ML estimates for known or invented materials (not calculations).

We ran ML-RPBE on the (001) face of tetragonal TiPd6Sn (P4/mmm, No. 123) and found that its adsorption energy of H by RPBE is -0.26 eV. When the (121) face of orthorhombic Sr6PbSiO2 (Cmcm, No. 63) is calculated with ML-RPBE, the adsorption energy of Cl by RPBE is -2.82 eV. When the (10-14) face of rhombohedral YHfN2 (R-3m, No. 166) is calculated with ML-DFT-r2SCAN, the adsorption energy of O by r2SCAN is -0.98 eV. We ran ML-RPBE on the (10-13) face of hexagonal Ti6SiN4 (P6_3/mmc, No. 194) and found that its adsorption energy of CO by RPBE is -2.15 eV. When the (010) face of monoclinic Ni2GaSe3 (Cc, No. 9) is calculated with ML-DFT-r2SCAN, the adsorption energy of CO by r2SCAN is -0.84 eV. When the (011) face of orthorhombic ZrMoGe (Amm2, No. 38) is calculated with an ML model of the study of adsorption in HSE06 (starting from r2SCAN's structures), the adsorption energy of H by HSE06 is -1.30 eV. When the (311) surface of PdPtCuAl (F-43m) is calculated with ML-RPBE, the adsorption energy of H by RPBE is -0.28 eV. We ran ML-RPBE on the (100) face of monoclinic Au6AlSe2 (C2, No. 5) and found that its adsorption energy of C by RPBE is 4.08 eV.